Crystal & Functional & Remark & Work of separation (WoS) [J/m2] \\
\hline
hexagonal Ti$_{2}$InN (0001)/tetragonal BaTe$_{2}$ (101) & ML-r2SCAN+rVV10 & this method failed a lab check & 2.80 \\
fcc Au (110)/anti-ThCr2Si2-type La$_{2}$BiO$_{2}$ (103) & ML-r2SCAN+rVV10 & this method failed a lab check & 1.47 \\
hexagonal La (0001)/rhombohedral AlF$_{3}$ (0001) & ML-r2SCAN+rVV10 & this method failed a lab check & 1.58 \\
R-3m As(0001) on P-42m AgIn5Se8(001) & ML-r2SCAN+rVV10 & this method failed a lab check & 0.37 \\
hexagonal LiPd (10$\bar{1}$1)/rhombohedral MoS$_{2}$ (0001) & ML-r2SCAN+rVV10 & this method failed a lab check & 1.01 \\
cubic GeTe (111)/trigonal CaCd$_{2}$As$_{2}$ (0001) & ML-r2SCAN+rVV10 & this method failed a lab check & 0.71 \\
NaCl-type LaBi (100)/Mn5Si3-type Y$_{5}$Si$_{3}$ (0001) & ML-r2SCAN+rVV10 & this method failed a lab check & 1.36 \\
tetragonal SrWO$_{4}$ (101)/rutile CoF$_{2}$ (100) & ML-r2SCAN+rVV10 & this method failed a lab check & 0.60 \\
hexagonal NaO (10$\bar{1}$0)/orthorhombic V$_{2}$MoO$_{8}$ (010) & ML-r2SCAN+rVV10 & this method failed a lab check & 1.56 \\
Fm-3m CaO(100) on P-31c Ti3O(10-11) & ML-r2SCAN+rVV10 & this method failed a lab check & 1.64 \\
cubic Ar (100)/rhombohedral B (10$\bar{1}$1), lattice match 2 & ML-r2SCAN+rVV10 & this method failed a lab check & 0.19 \\
orthorhombic PtGe$_{2}$ (110)/cubic NbC (100) & ML-r2SCAN+rVV10 & this method failed a lab check & 1.43 \\
rock-salt InTe (111)/cubic CoSi$_{2}$ (110), lattice match 4 & ML-r2SCAN+rVV10 & this method failed a lab check & 1.45 \\
TiSi$_{2}$ (001) (Cmcm)/trigonal Si$_{3}$N$_{4}$ (10$\bar{1}$0) & ML-r2SCAN+rVV10 & this method failed a lab check & 2.30 \\
hexagonal Nb$_{4}$AlC$_{3}$ (0001)/cubic BaSe (100) & ML-r2SCAN+rVV10 & this method failed a lab check & 1.21 \\
body-centered tetragonal In (101)/orthorhombic PbZrO$_{3}$ (100) & ML-r2SCAN+rVV10 & this method failed a lab check & 0.63 \\
hexagonal MnTe (10$\bar{1}$0)/cubic Si (110) & ML-r2SCAN+rVV10 & this method failed a lab check & 1.27 \\
cubic TiN (100)/grossite CaAl$_{4}$O$_{7}$ (11$\bar{1}$) & ML-r2SCAN+rVV10 & this method failed a lab check & 1.40 \\
hexagonal LaGa$_{2}$ (10$\bar{1}$1)/cubic SiGe (110) & ML-r2SCAN+rVV10 & this method failed a lab check & 2.04 \\
P213 PtAl(100) on I4/mmm CaO2(001) & ML-r2SCAN+rVV10 & this method failed a lab check & 4.02 \\
Pnma CoB(001) on Fm-3m Li2Se(110) & ML-r2SCAN+rVV10 & this method failed a lab check & 1.16 \\
monoclinic InNbO$_{4}$ (110)/TiO$_{2}$ (100) (P4$_{2}$/mnm) & ML-r2SCAN+rVV10 & this method failed a lab check & 1.10 \\
cubic NaBr (100)/oP$_{10}$-CrB$_{4}$ (100) & ML-r2SCAN+rVV10 & this method failed a lab check & 0.88 \\
cubic Ir (100)/hexagonal GaS (0001) & ML-r2SCAN+rVV10 & this method failed a lab check & 1.15 \\
trigonal PtSe$_{2}$ (0001)/tetragonal SrMoO$_{4}$ (101) & ML-r2SCAN+rVV10 & this method failed a lab check & 0.31 \\
marcasite-type CuSe$_{2}$ (010)/rhombohedral Bi$_{2}$GeTe$_{4}$ (0001) & ML-r2SCAN+rVV10 & this method failed a lab check & 0.31 \\
α-Zn$_{2}$SiO$_{4}$ (21$\bar{3}$1)/monoclinic ScAl$_{3}$N$_{4}$ (010) [wurtzite (11-20)] & ML-r2SCAN+rVV10 & this method failed a lab check & 2.18 \\
rock-salt MgO (100)/cubic BaZrO$_{3}$ (110) & ML-r2SCAN+rVV10 & this method failed a lab check & 0.75 \\
Cmcm Hf3AlN(001) on P63/mmc BaAgP(10-10) & ML-r2SCAN+rVV10 & this method failed a lab check & 1.70 \\
bcc Na (110)/hexagonal Ti (0001) & ML-r2SCAN+rVV10 & this method failed a lab check & 1.41 \\
C49 ZrSi$_{2}$ (010)/hexagonal Hf (0001), lattice match 3 & ML-r2SCAN+rVV10 & this method failed a lab check & 4.86 \\
δ-ZnCl$_{2}$ (110)/rhombohedral Sb (0001) & ML-r2SCAN+rVV10 & this method failed a lab check & 0.32 \\